Crystal  Symmetry  Method  Formation energy [eV/atom]
GdSiSnO5  P213  ML-r2SCAN meta-GGA  -2.8
H5Li4Tc  #87  ML-r2SCAN meta-GGA  -0.3
BaIn2Mg3  #12  ML-r2SCAN meta-GGA  -0.3
TmMgSn  I4/mmm  ML-r2SCAN meta-GGA  -0.6